However they are worded, all statements below give machine-learned estimates of the named method's results, not calculations or measurements. Some random noise has been added.

Estimated pair binding strength (energy by which the neutral pair lies below its separate neutral constituents) for the nearest-neighbour configuration of the V_P defect and B at a site normally held by In in InP (estimated HSE06): 1.2 eV.
In the estimated HSE06 description of Sc on the Cd sublattice as a nearest neighbour of a single Au interstitial in CdTe (F-43m) (remark: all defects neutral), the defect-pair binding energy is 1.2 eV.
We report the estimated HSE06 complex binding energy (sum of the two neutral formation energies minus that of the neutral pair) for Sb at a site normally held by Al and the H interstitial on neighbouring sites in AlAs (F-43m) as 0.8 eV.
Our estimated HSE06 estimate of the defect-pair binding energy for the first-neighbour pair formed by an interstitial Hf atom and one La atom in place of a host In atom in InGaZnO4 (P2/m) (remark: all defects neutral) is 0.4 eV.
As for an extra Zn atom on the monolayer paired with one C atom adsorbed on the sheet at nearest-neighbour distance in monolayer MoTe2, the neutral-pair binding energy (positive when the pair is more stable than its separate neutral parts) with estimated HSE06 comes out at about 1.14 eV.
Here the defect binding energy (pair and separate parts all uncharged, positive means bound) for Se occupying one P site directly beside W at a site normally held by In in zinc-blende InP is given by estimated HSE06 as -0.2 eV.
For the N_As substitutional defect directly beside H substituting for As in zinc-blende AlAs, the neutral-pair binding energy (positive when the pair is more stable than its separate neutral parts) at the estimated HSE06 level of theory is about 0.2 eV.
The table lists the estimated HSE06 neutral-pair binding energy for GaN (P63mc) with one La atom in place of a host Ga atom sitting right next to the Ge_Ga substitutional defect as 0.7 eV.
